Output of a DFT surrogate for possibly hypothetical materials (not first-principles results).

ML-hybrid DFT (HSE06) run on CdMg4S5 (Imm2, No. 44) finished: predicted band gap = 3.74 eV
ML-hybrid DFT (HSE06) run on F9LiNbRb (R-3, No. 148) finished: predicted band gap = 5.03 eV